Values estimated by a neural network (not simulated directly):

[ML-r2SCAN] Zr₂NiRhAl in Imm2, orthorhombic: modulus of rigidity (G) = 46.7 GPa